# Machine-learning estimates

According to ML-HSE06, amorphous Si76Ta24 oxide (remark: a learned potential made the glass) has a predicted band gap including tail states of 5.4 eV.
According to ML-r2SCAN with HSE06's shift, melt-quenched amorphous silicon phosphorus germanium oxide (P/(Si+P+Ge) = 0.35, Ge/(Si+P+Ge) = 0.28) (remark: a learned potential made the glass; this method failed a lab check) has a predicted Tauc gap energy E<sub>T</sub> of 5.7 eV.
According to ML-r2SCAN, a-Ni-Ti-Zr (19 at.% Ti and 18 at.% Zr, balance Ni) (remark: a learned potential made the glass) has a material density of 7.6 g/cm³.
According to ML-r2SCAN, the (221) surface of Si2ZnAl [Cmcm] has a vacuum work function of 4.4 eV.
At the ML-r2SCAN with HSE06 band edges level, I<sub>O</sub> in Ba<sub>3</sub>O<sub>9</sub>Te<sub>2</sub> [P6<sub>3</sub>/mmc] (remark: further charges may be stable) shows a (0/+) level relative to the valence band maximum of 3.0 eV.
According to ML-r2SCAN, HfIr<sub>3</sub>Mg<sub>2</sub> [C2/m] has a predicted energy gap of 0.0 eV.
According to ML-r2SCAN, Cr<sub>4</sub>Fe<sub>3</sub>GeSi<sub>2</sub>Sr [P4/mmm] has a predicted energy gap of 0.0 eV.
At the ML-r2SCAN+rVV10 with HSE06 band edges level, the SiGe (110)/Ba<sub>2</sub>ZrS<sub>4</sub> (110) heterojunction shows a valence band discontinuity ΔE<sub>v</sub> (positive if higher in SiGe) of 1.7 eV.